Properties predicted by machine learning for possibly hypothetical materials:

Within ML-r2SCAN meta-GGA, Ga3Sb5SnZn in P2_1, monoclinic is found to have a ΔHf of -0.2 eV/atom. Magnesium vacancy diffusion in magnesium tantalate in Pnma, orthorhombic (ion charge: 2, path: the easiest) was studied in ML-HSE06 on a learned potential's paths, where its migration energy barrier equals 2.5 eV. O8SnV2W in Cmmm, orthorhombic was studied in ML-r2SCAN+U (remark: without LO-TO splitting), where its ω_max(Γ) equals 825 cm-1. Within ML-r2SCAN, quasi-harmonic to first order, Rh8Si in I4/mmm is found to have a mean linear thermal expansion coefficient at 300 K from r2SCAN of 9 ppm/°C. the interface between Pt3Sn and c-BN(110) was studied in ML-r2SCAN with HSE06 band edges (remark: this method failed a lab check), where its n-type SBH equals 2.8 eV. BaF7MgSc in P2_1/c, monoclinic was studied in ML-r2SCAN+U, where its incompressibility equals 67 GPa. Within ML-HSE06 on a learned potential's paths, selenium hopping between interstitial positions in CdMg2SSe2 in Cmc2_1, orthorhombic (path: the easiest) is found to have a migration energy barrier of 0.5 eV. strontium hexafluorophosphate in P-4m2, tetragonal was studied in ML-HSE06 hybrid DFT, where its predicted E_gap equals 9.8 eV. Within ML-r2SCAN meta-GGA, O3SScTa in P2_1/c, monoclinic is found to have a mh* of 1.2 mₑ. Within ML-r2SCAN meta-GGA, H7C5NO5 in Pnma, orthorhombic is found to have a high-frequency dielectric constant ε∞ (r2SCAN) of 2.6. Pd9S10Sc4Zr in C2, monoclinic was studied in ML-r2SCAN meta-GGA, where its ΔHf equals -1.2 eV/atom. Within ML-r2SCAN meta-GGA, B4Na6O9 in I-42m, tetragonal is found to have an electron effective mass of 0.6 mₑ. The (031) surface of Ta2Si in Immm was studied in ML-r2SCAN meta-GGA, where its vacuum work function equals 4.4 eV. Mg2Pt6Si in P-62m, hexagonal was studied in ML-HSE06 hybrid DFT, where its predicted E_gap equals 0.0 eV. A missing oxygen atom in GaInNa2O4 in P-3m1, trigonal was studied in ML-DD-RSH-CAM (remark: further charges may be stable), where its E(+1/0) - E_VBM equals 4.1 eV. a film of Zr3Si on amorphous HfO2, interfacial oxygen 2 nm⁻² was studied in ML-r2SCAN meta-GGA (remark: a learned potential made the glass; this method failed a lab check), where its Φm,eff equals 3.6 eV.